Task: estimate the ML-r2SCAN+rVV10 result for monoclinic Cs$_{2}$Y$_{2}$NpS$_{6}$ in C2/m.
Answer: ρ$_{calc}$ 4.27 g/cm³

Q: What does ML-r²SCAN give for orthorhombic Ba$_{4}$Cu$_{12}$Pd$_{3}$O$_{13}$ in Pmmm?
A: The energy advantage of parallel spin alignment over the best alternative arrangement is -39 meV per magnetic atom.

Task: estimate the ML-r²SCAN result for monoclinic Co$_{3}$Ni$_{3}$Pt$_{8}$ in C2/m.
Answer: log-log slope of magnetic moment versus volume 0.46

Q: What does ML-r2SCAN shifted to the HSE06 gap give for monoclinic Rb$_{4}$Al$_{2}$Nb$_{11}$O$_{20}$F in C2/c?
A: The Δn(589 nm) is 0.78.

Task: estimate the ML-r²SCAN result for BaGaScS3 in Cmcm.
Answer: average ħω_LO 30.9 meV

Q: What does ML-r2SCAN shifted to the HSE06 gap give for SrPdTeO6 in P312?
A: The photon energy at which the direct absorption coefficient reaches 10 μm⁻¹ is 3.82 eV.

Task: estimate the ML-r2SCAN shifted to the HSE06 gap result for EuTlAg3SnS4 in Cm.
Answer: zero-frequency electronic refractive index 2.74

Task: estimate the ML-r2SCAN+rVV10 result for tetragonal Ti$_{4}$Ag$_{2}$Pd in I4/mmm.
Answer: imaginary part of the interband dielectric function at 1.5 eV 30.5

Q: What does ML-r²SCAN give for tetragonal YIn$_{4}$Zn$_{2}$ in I4/mmm?
A: The absorption cross section per unit volume of a small sphere in water from 400 to 700 nm is 9.4 μm²/μm³.

Task: estimate the ML-r²SCAN result for Sr6Hf2N in P-43m.
Answer: rms Fermi velocity ⟨v_F²⟩^(1/2) 2.14 ×10⁵ m/s

Task: estimate the ML-r2SCAN with spin–orbit coupling result for monoclinic C$_{14}$H$_{9}$IN$_{4}$S$_{2}$ in P2$_{1}$.
Answer: valence-band spin-splitting coefficient α 0.1045 eV Å

Q: What does ML-r²SCAN give for Ti2CoPt in Fm-3m?
A: The spin polarization at the Fermi level is 39 %.